Estimated by a model fitted to DFT

Crystal & System & Functional & Binding energy (positive if they attract) (v_Si(0) + Fe_i(+1) → v_Si–Fe_i(+1)) [eV] \\
\hline
zinc-blende SiC & Fe interstitial beside a vacant Si site & ML-HSE06 & 3.2 \\